Task: estimate the ML-r2SCAN+rVV10 result for Ag(001) on BaWO4(001) (scheelite structure) (remark: this method failed a lab check).
Answer: work of adhesion (capped at twice the metal surface energy) 0.50 J m⁻²

Q: What does ML-r2SCAN+rVV10 give for a Cr(110) coating on O-terminated PtCoO2(0001) (remark: this method failed a lab check)?
A: The work of adhesion (capped at twice the metal surface energy) is 4.46 J m⁻².